ML estimates for materials that may not exist:

[ML-r2SCAN with HSE06 band edges] triclinic Ag₂SrZn₃Ga₂Se₈ [P1], iron-on-zinc substitution (remark: further charges may be stable): E(+/0) - E_VBM = 0.53 eV
[an ML model of the study of a defect (r2SCAN, against HSE06's band edges)] triclinic Nd₂MoTe₄O₁₄ [P-1], boron-on-tellurium substitution (remark: further charges may be stable): defect formation energy at mid-gap under the most favorable growth conditions = 1.76 eV